These calculated values have been blurred a little, so none is exact

Hf0.5Zr0.5O2 in hafnia's polar orthorhombic form, with Hf and Zr in alternate (001) planes, complex of magnesium substituting for hafnium and scandium substituting for hafnium by approximate HSE06 (remark: the host may rearrange around Mg_Hf–Sc_Hf(0); the host may rearrange around Mg_Hf(+1); a lower state of Mg_Hf(+1) may be missing) -> binding energy (positive if they attract) (Mg_Hf(+1) + Sc_Hf(-1) → Mg_Hf–Sc_Hf(0)) 1.22 eV
monoclinic HfO2, Sc_Hf substitutional defect and substitutional Ba on the Hf site on neighbouring sites by approximate HSE06 (remark: the host may rearrange around Ba_Hf–Sc_Hf(0); the host may rearrange around Ba_Hf–Sc_Hf(-1)) -> thermodynamic charge transition level (0/-1) from the valence band 0.66 eV